Ca2Y2HfNi6As8 (I4/mmm) was studied in ML-r2SCAN, where its bulk modulus equals 102 GPa. YHfCu2Pd2S7 (P-3m1) was studied in ML-r2SCAN, where its bulk modulus equals 89 GPa. Within ML-r2SCAN, Mg2Ni3As (R-3m) is found to have a bulk modulus of 131 GPa. Ni₃Ir₂Ge₃ (I4/mmm) was studied in ML-r2SCAN, where its bulk modulus equals 209 GPa.